# Properties predicted by machine learning (not simulated directly)

| formula | space group | system | method | remark | result |
|---|---|---|---|---|---|
| amorphous Y–Si–O–N (22.2 at.% Y, 18.1 at.% Si, 40 at.% O and 19.7 at.% N) | - | - | ML-r²SCAN | a learned potential made the glass | ε_s 14.3 |
| monoclinic Er3MgPd4Pt5 intermetallic | Pc, monoclinic | - | ML-r²SCAN | 4f levels left out | estimated bandgap energy 0.00 eV |
| cubic Ce2IrPt intermetallic | Fm-3m, cubic | (111) slab | ML-r²SCAN | - | vacuum work function 2.89 eV |
| hexagonal Y3RuIn intermetallic | P63/mmc, hexagonal | - | ML-r²SCAN | - | plasma frequency 2.17 eV |
| orthorhombic Hg2CdSSe2 | Cmc21, orthorhombic | - | ML-r2SCAN+rVV10 | without LO-TO splitting | maximum zone-center phonon frequency (no LO-TO splitting) 274 cm^-1 |
| BaMnTe2 | Pnma | - | ML-r²SCAN | - | bulk modulus K 31.3 GPa |
| orthorhombic TiPtIn2 intermetallic | Cmcm, orthorhombic | - | ML-r²SCAN | - | plasma frequency 2.62 eV |
| defect chalcopyrite zinc aluminum selenide (100) on a hexagonal zinc oxide (10-10) substrate | - | - | ML-r2SCAN+rVV10 with HSE06 band edges | - | valence-band edge of ZnAl2Se4 above that of ZnO -0.47 eV |